A fitted model's guesses for possibly hypothetical materials (not first-principles results).

Ni4CoLa (space group Cmmm, #65) / ML-r2SCAN / Drude plasma energy ħΩ_p 3.7 eV
GaCrO4H2 (space group Pm, #6) / ML-r2SCAN+U / B0 155 GPa
interface of β-(InxGa1−x)2O3 (x = 0.125) with β-Al1.25In0.5Ga0.25O3 (substrate: β-Ga2O3(001)) / an ML model of a dielectric-dependent hybrid+SOC (remark: this method failed a lab check) / electron barrier from the first layer into the second layer 0.6 eV
Pd2CrS6 (space group Pnnm) / ML-r2SCAN / shear modulus G 32 GPa
CaGeP2 (space group C2/c, #15), Vac_Ca / ML-HSE06 (remark: further charges may be stable) / transition level ε(0/-1) measured from the VBM 0.3 eV
Ti3N4 (space group I-43d, #220), Pt_Ti / ML-r2SCAN with HSE06 band edges (remark: further charges may be stable) / transition level ε(0/-1) measured from the VBM 0.5 eV
a-Al0.7Ga0.3O1.09N0.27/GaAs insulator-semiconductor interface / ML-r2SCAN with hybrid band edges (remark: a learned potential made the glass; this method failed a lab check) / electron barrier from the semiconductor into the insulator 1.1 eV
VNaN2(101) (space group I-42d, #122) / ML-r2SCAN / VBM depth below vacuum 3.8 eV
interface of SrSnxTi1−xO3 (x = 0.25) with PbSnO3 (substrate: KNbO3(001)) / an ML model of a dielectric-dependent hybrid+SOC (remark: this method failed a lab check) / electron barrier from the first layer into the second layer 0.0 eV
trigonal CaIr2P2(10-10)/tetragonal AgGaTe2(101) / ML-r2SCAN+rVV10 with HSE06 band edges / hole barrier from the film into the substrate 0.5 eV
cubic NiMnSb(111) contact on cubic ZnS(110) / ML-r2SCAN+rVV10 with HSE06 band edges (remark: this method failed a lab check) / ΦBn 1.5 eV
glassy indium-antimony-tellurium-selenium (14 at.% In, 4 at.% Sb, 25 at.% Te and 57 at.% Se) / ML-r2SCAN+rVV10 (remark: a learned potential made the glass) / Young's modulus 22 GPa
C12H13Br2N3Pd (space group P-1) / ML-r2SCAN+rVV10 / me* 7 m_e
K2TeI6 (space group P21/c, #14) / ML-r2SCAN+rVV10 / predicted band gap Eg 1.8 eV
C3H3TlN10O2 (space group Cm, #8) / ML-r2SCAN+rVV10 / me* 5 m_e
W2Rh4Cu3Co6 (space group R32, #155) / ML-r2SCAN / predicted band gap Eg 0.0 eV